Machine-learning estimates, not calculations

- zinc-blende GaAs (space group F-43m), In_Ga-Sr_Ga complex: ML-estimated HSE06 E_B (neutral) 0.02 eV
- monoclinic ZrO2, Sr on Zr's site next to interstitial O: ML-estimated HSE06 binding energy with pair and constituents neutral 1.5 eV
- wurtzite AlN (space group P63mc), lithium on the aluminum site paired with a Nb_Al substitution: ML-HSE06 fixed-charge binding energy (q = +1) 1.45 eV